Approximate values from a learned model for materials that may not exist (not first-principles results).

With ML-r2SCAN+rVV10, we obtain for a two-layer TaFeTe2 slab (remark: this method failed a lab check) a work of separation of 0.361 J/m^2.